Estimates for ideal, clean interfaces

* hexagonal Hf(10-10) deposited on cubic AuZn(110): ML-predicted r2SCAN+rVV10 ideal work of separation (W_sep) 3.5 J/m^2
* F-43m InP(110) on P63mc CdS(11-20): ML-predicted r2SCAN+rVV10 ideal work of separation (W_sep) 0.6 J/m^2
* rhombohedral RbYS2(0001) deposited on monoclinic As2Te3(001): ML-predicted r2SCAN+rVV10 ideal work of separation (W_sep) 0.3 J/m^2
* wurtzite-derived Mg2PN3(100) deposited on tetragonal CdAs2(110): ML-predicted r2SCAN+rVV10 ideal work of separation (W_sep) 0.9 J/m^2
* cubic C(111) deposited on trigonal CaSb2O6(11-20): ML-predicted r2SCAN+rVV10 ideal work of separation (W_sep) 3.9 J/m^2
* cubic ErAuSn(110) deposited on orthorhombic Sc2Te3(001): ML-predicted r2SCAN+rVV10 ideal work of separation (W_sep) 1.3 J/m^2
* tetragonal ZrO2(001) deposited on orthorhombic MgSiN2(010): ML-predicted r2SCAN+rVV10 ideal work of separation (W_sep) 3.1 J/m^2
* bcc Nb(100) deposited on monoclinic MoO2(010): ML-predicted r2SCAN+rVV10 ideal work of separation (W_sep) 3.1 J/m^2
* hexagonal TiB2(10-12) deposited on hexagonal Li3P(10-10): ML-predicted r2SCAN+rVV10 (remark: this method failed a lab check: work of separation) ideal work of separation (W_sep) 1.8 J/m^2
* Li(110) on LaAlO3(10−10) (rhombohedral perovskite structure): ML-predicted r2SCAN+rVV10 (remark: this method failed a lab check: a work of adhesion's change between two substrates) separation work 1.2 J/m^2
* hexagonal Tc(0001) deposited on δ-NbN(100): ML-predicted r2SCAN+rVV10 ideal work of separation (W_sep) 3.3 J/m^2
* P63/mmc Zr2InN(0001) on Cm ScAl3N4(010) [wurtzite (11-20)]: ML-predicted r2SCAN+rVV10 (remark: this method failed a lab check: work of separation) ideal work of separation (W_sep) 2.6 J/m^2
* CrB-type NiB(110) deposited on tetragonal Ga2AsP(001) [zincblende (100)]: ML-predicted r2SCAN+rVV10 (remark: this method failed a lab check: work of separation) ideal work of separation (W_sep) 2 J/m^2
* tetragonal WSi2(110) deposited on cubic LaMg(100): ML-predicted r2SCAN+rVV10 ideal work of separation (W_sep) 2.8 J/m^2
* D03 LaMg3(110) deposited on cubic LiBr(110): ML-predicted r2SCAN+rVV10 (remark: this method failed a lab check: work of separation) ideal work of separation (W_sep) 0.5 J/m^2
* Pd(001)/β-silicon nitride-type Si3N4(10−10) interface: ML-predicted r2SCAN+rVV10 (remark: this method failed its lab check) separation work 2.6 J/m^2